KAl4O2N3 (space group P-4m2), at 300 K
functional: ML-r²SCAN
isotopically pure lattice thermal conductivity: 24 W/(m·K)

CaNi(CO3)2 (space group R-3m), at 300 K
functional: ML-r²SCAN
isotopically pure lattice thermal conductivity: 5 W/(m·K)

monoclinic Cs2GeS3 (space group C2/m, No. 12)
functional: ML-r2SCAN+rVV10
directionally averaged lattice thermal conductivity κ_l at 300 K for a monoisotopic composition (Peierls–Boltzmann equation, r2SCAN): 0.5 W/(m·K)

monoclinic Ag3SiP7 (space group P21/m, No. 11)
functional: ML-r2SCAN+rVV10
directionally averaged lattice thermal conductivity κ_l at 300 K for a monoisotopic composition (Peierls–Boltzmann equation, r2SCAN): 2.7 W/(m·K)

monoclinic AlScYLaO6 (space group P21, No. 4)
functional: ML-r²SCAN
directionally averaged lattice thermal conductivity κ_l at 300 K for a monoisotopic composition (Peierls–Boltzmann equation, r2SCAN): 5 W/(m·K)

orthorhombic NpNa2RbO5 (space group Immm, No. 71)
functional: ML-r²SCAN
directionally averaged lattice thermal conductivity κ_l at 300 K for a monoisotopic composition (Peierls–Boltzmann equation, r2SCAN): 2.0 W/(m·K)

tetragonal PtMn4TiS6 (space group P43212, No. 96), calculated at 300 K
functional: ML-r²SCAN
isotopically pure lattice thermal conductivity: 2.2 W/(m·K)

triclinic Li6As2P2S9O8 (space group P-1, No. 2), calculated at 300 K
functional: ML-r²SCAN
isotopically pure lattice thermal conductivity: 1.1 W/(m·K)

monoclinic Ga3Sc2N5 (space group P2/m, No. 10), calculated at 300 K
functional: ML-r²SCAN
isotopically pure lattice thermal conductivity: 22 W/(m·K)

Mg3FeGe2O8 (space group Pmc21), at 300 K
functional: ML-r2SCAN+U
isotopically pure lattice thermal conductivity: 11 W/(m·K)

monoclinic TiPmS3Br (space group C2/m, No. 12)
functional: ML-r²SCAN
directionally averaged lattice thermal conductivity κ_l at 300 K for a monoisotopic composition (Peierls–Boltzmann equation, r2SCAN): 1.3 W/(m·K)

SrWO4 (space group Pbcn)
functional: ML-r²SCAN
directionally averaged lattice thermal conductivity κ_l at 300 K for a monoisotopic composition (Peierls–Boltzmann equation, r2SCAN): 2.0 W/(m·K)

HgSb2O4 (space group Fd-3m), temperature: 300
functional: ML-r²SCAN
directionally averaged lattice thermal conductivity κ_l at 300 K for a monoisotopic composition (Peierls–Boltzmann equation, r2SCAN): 1.1 W/(m·K)

SrGa4Te7 (space group R-3), temperature: 300
functional: ML-r²SCAN
directionally averaged lattice thermal conductivity κ_l at 300 K for a monoisotopic composition (Peierls–Boltzmann equation, r2SCAN): 0.5 W/(m·K)

Rb2AcUSe4 (space group P2/m), temperature: 300
functional: ML-r2SCAN+rVV10
directionally averaged lattice thermal conductivity κ_l at 300 K for a monoisotopic composition (Peierls–Boltzmann equation, r2SCAN): 2.5 W/(m·K)

triclinic In7TlTe8Se4 (space group P1, No. 1), temperature: 300
functional: ML-r²SCAN
directionally averaged lattice thermal conductivity κ_l at 300 K for a monoisotopic composition (Peierls–Boltzmann equation, r2SCAN): 1.0 W/(m·K)